ML-r2SCAN shifted to the HSE06 gap gives SrGa4O7 [C2/c] a n<sub>∞</sub> of 1.71.
ML-r2SCAN+U shifted to the HSE06 gap predicts that Ba3ZnTa2O9 [P-3m1] has a n<sub>∞</sub> of 2.07.
ML-r2SCAN+rVV10 shifted to the HSE06 gap gives B<sub>8</sub>H<sub>12</sub>Br<sub>2</sub>Te [#15] a n<sub>∞</sub> of 1.90.
ML-r2SCAN shifted to the HSE06 gap predicts that SrYb<sub>2</sub>Mo<sub>4</sub>O<sub>16</sub> [#15] has a n<sub>∞</sub> of 1.94.
ML-r2SCAN shifted to the HSE06 gap predicts that Fr<sub>2</sub>IrTe<sub>3</sub>O<sub>12</sub> [#12] has a n<sub>∞</sub> of 2.15.
ML-r2SCAN+rVV10 shifted to the HSE06 gap predicts that CrPTeSe<sub>3</sub> [#12] has a n<sub>∞</sub> of 3.12.
ML-r2SCAN shifted to the HSE06 gap+SOC gives PtGeTe [Pca21] a n<sub>∞</sub> of 5.06.
ML-r2SCAN shifted to the HSE06 gap gives Rb2Ca3B4C8N12 [Cmm2] a n<sub>∞</sub> of 1.73.
ML-r2SCAN+rVV10 shifted to the HSE06 gap predicts that In<sub>2</sub>AlTe<sub>3</sub> [#12] has a n<sub>∞</sub> of 2.97.
ML-r2SCAN shifted to the HSE06 gap predicts that K<sub>2</sub>Nb<sub>6</sub>RuSe<sub>4</sub>O<sub>28</sub> [#164] has a n<sub>∞</sub> of 2.11.
ML-r2SCAN shifted to the HSE06 gap gives Sr2FeN2 [I4/mmm] a n<sub>∞</sub> of 2.48.
ML-r2SCAN shifted to the HSE06 gap predicts that Rb2LiFeF6 [Fm-3m] has a n<sub>∞</sub> of 1.523.
ML-r2SCAN+rVV10 shifted to the HSE06 gap predicts that Zn<sub>9</sub>Cu<sub>4</sub>Ag<sub>2</sub>S<sub>12</sub> [#11] has a n<sub>∞</sub> of 2.51.
ML-r2SCAN+U+rVV10 shifted to the HSE06 gap gives Cl6KSnU [C2] a n<sub>∞</sub> of 1.79.
ML-r2SCAN+U shifted to the HSE06 gap gives SrLa<sub>5</sub>Cr<sub>5</sub>TiO<sub>18</sub> [#143] a n<sub>∞</sub> of 2.18.
ML-r2SCAN shifted to the HSE06 gap gives Ac(OH)<sub>2</sub>Cl [#11] a n<sub>∞</sub> of 1.76.
ML-r2SCAN shifted to the HSE06 gap predicts that Sr2LaNbO6 [P21/c] has a n<sub>∞</sub> of 2.02.
ML-r2SCAN shifted to the HSE06 gap+SOC gives Zr<sub>2</sub>Pd<sub>2</sub>InSb [#6] a n<sub>∞</sub> of 4.35.
ML-r2SCAN shifted to the HSE06 gap gives Sr<sub>3</sub>TeO<sub>6</sub> [#15] a n<sub>∞</sub> of 1.81.
ML-r2SCAN+rVV10 shifted to the HSE06 gap predicts that Ni<sub>2</sub>TeSI<sub>2</sub> [#1] has a n<sub>∞</sub> of 3.42.
ML-r2SCAN+rVV10 shifted to the HSE06 gap gives Cs<sub>4</sub>PbO<sub>3</sub> [#4] a n<sub>∞</sub> of 1.97.
ML-r2SCAN+rVV10 shifted to the HSE06 gap predicts that AcSeBr [#14] has a n<sub>∞</sub> of 2.19.
ML-r2SCAN shifted to the HSE06 gap predicts that CsK<sub>3</sub>Zn<sub>2</sub>Sn<sub>2</sub> [#6] has a n<sub>∞</sub> of 3.07.
ML-r2SCAN shifted to the HSE06 gap predicts that Ba3Ca3Mg2N4O2 [P4/mmm] has a n<sub>∞</sub> of 2.33.